Wherever a method is named below, the value is a machine-learned estimate of what it would give, not a calculation or measurement. Some random noise has been added.

As for the vacancy-dopant cluster CTe2V in diamond cubic elemental silicon (remark: all defects neutral), the total binding energy with ML-estimated HSE06 comes out at 6.2 eV.
Here the binding energy for neutral defects (isolated defects minus complex) for a pair made of gold at an interstitial site and substitutional copper on the silicon site in zincblende Si0.5Ge0.5 (F-43m, #216, alloy in an ordered configuration) is given by ML-estimated HSE06 as about 1.48 eV.
Next is the complex formed by Si-site H and Ge-site W in zinc-blende Si0.5Ge0.5 (an ordered alloy), where ML-estimated HSE06 puts the complex binding energy for neutral defects (positive if bound) at about 2.06 eV.
For an extra cobalt atom between lattice sites attached to the vacancy-dopant cluster Sb4V in silicon, the trap binding energy (last interstitial only, all species neutral, positive if trapped) at the ML-estimated HSE06 level of theory is 1.1 eV.
As for the complex formed by a chromium interstitial and substitutional zirconium on the germanium site in zinc-blende SiGe (F-43m, no. 216, ordered alloy structure), the binding energy (positive if they attract) (between neutral defects) with ML-estimated HSE06 comes out at 1.38 eV.
For a defect pair of boron at an interstitial site and a gallium atom occupying a germanium lattice site (Bᵢ–Ga_Ge) in zinc-blende SiGe (ordered alloy), the ML-estimated HSE06 binding energy (positive if they attract) (between neutral defects) is 1.5 eV.
In ML-estimated HSE06, the capture energy (drop in energy on adding one neutral interstitial to the neutral cluster) associated with a complex of one vacancy and four Sb on adjoining lattice sites in diamond-cubic germanium (No. 227) after capturing the lithium interstitial is about 1.0 eV.
For a Ta–Nb defect pair (Ta_i–Nb_i) in silicon-I, the complex binding energy for neutral defects (> 0 is attractive) at the ML-estimated HSE06 level of theory is 0.8 eV.
For the attachment energy (one extra neutral interstitial joining a neutral cluster, positive if bound) of a single molybdenum interstitial added to the vacancy-centred Se3V cluster in diamond cubic elemental silicon, ML-estimated HSE06 yields 1.53 eV.
The ML-estimated HSE06 number for the pair binding energy (energy released on pairing) for neutral defects of the F_Ge–Na_i complex in zinc blende Si0.5Ge0.5 (F-43m, an ordered alloy) is 1.81 eV.
The pairing energy (positive means attraction) for neutral pair from neutral constituents obtained with ML-estimated HSE06 for the Mnᵢ–Ni_Ge pair in zinc-blende Si₀.₅Ge₀.₅ (an ordered alloy) is about 1.9 eV.
